Machine-learning estimates, not calculations

According to surrogate r²SCAN+rVV10, Pt2Ge3(100) covered by LaPd3(111) has an interface separation energy of 2.6 J/m2.
According to surrogate r²SCAN+rVV10, LiBr(100) covered by Sr3V2O8(01-12) has an interface separation energy of 0.7 J/m2.
According to surrogate r²SCAN+rVV10, Pt2Si(101) covered by ScGe(001) has an interface separation energy of 2.7 J/m2.
According to surrogate r²SCAN+rVV10, R-3m Ti5Al2C3(0001) on R3m Sb2TeSe2(0001) (remark: this method failed a lab check: work of separation) has an interface separation energy of 2.8 J/m2.
According to surrogate r²SCAN+rVV10, P-3m1 Ti2O(10-10) on I-42d CuInSe2(101) (remark: this method failed a lab check: work of separation) has an interface separation energy of 3 J/m2.
According to surrogate r²SCAN+rVV10, NiMnSb(110) covered by LaZn(110) has an interface separation energy of 2.2 J/m2.
According to surrogate r²SCAN+rVV10, Pm(0001) covered by rock-salt NbN(100) has an interface separation energy of 2.3 J/m2.
According to surrogate r²SCAN+rVV10, Pbam Ru5Si3(010) on P4/mmm CuAu(110) has an interface separation energy of 3.1 J/m2.
At the surrogate r²SCAN+rVV10 level, SnF4(001) covered by Ba3TiS5(001) shows an interface separation energy of 1 J/m2.
At the surrogate r²SCAN+rVV10 level, Ru2Si(010) covered by Y2C(10-14) shows an interface separation energy of 3.1 J/m2.
According to surrogate r²SCAN+rVV10, Sr3SiO(100) covered by TaSe3(001) (remark: this method failed a lab check: work of separation) has an interface separation energy of 1.5 J/m2.
According to surrogate r²SCAN+rVV10, Sb2Te2Se(0001) covered by rock-salt NbN(100) (remark: this method failed a lab check: work of separation) has an interface separation energy of 0.7 J/m2.
At the surrogate r²SCAN+rVV10 level, Au(111) covered by NdTe(100) shows an interface separation energy of 1.6 J/m2.
According to surrogate r²SCAN+rVV10, Li(111) covered by TaP(101) has an interface separation energy of 2.7 J/m2.
According to surrogate r²SCAN+rVV10, Bi(0001) on N-ended Ti3AlN(111) (antiperovskite structure) (remark: this method has passed no lab check, and failed one on pairs that react) has a work of interfacial separation per unit area of 0.7 J/m2.
At the surrogate r²SCAN+rVV10 level, TaB(010) covered by TiGa3(112) shows an interface separation energy of 4.2 J/m2.